Surrogate-model predictions

Task: estimate the ML-predicted HSE06 hybrid DFT result for the (C_Hf + Cd_Hf) complex in ferroelectric orthorhombic hafnium(IV) oxide.
Answer: binding energy of the complex (neutral pair from neutral constituents, positive means attraction) 1.31 eV

Q: What does ML-estimated HSE06 hybrid DFT give for the (Cu_Zr + Nb_Zr) complex in monoclinic zirconium(IV) oxide in P2₁/c, no. 14 (remark: shallow levels aren't counted)?
A: The double acceptor level (1-/2-) above Ev is 2.79 eV.

Task: estimate the estimated HSE06 hybrid DFT result for the (S_O + Zn_Al) complex in sapphire (aluminum(III) oxide).
Answer: binding energy of the complex (S_O•• + Zn_Al• -> (S_O–Zn_Al)•••, positive means attraction) 2.77 eV

Q: What does ML-predicted r2SCAN meta-GGA give for migration of the Ti interstitial in 4H-carborundum in P6₃mc, no. 186 (3+ charge state)?
A: The migration barrier is 2.4 eV.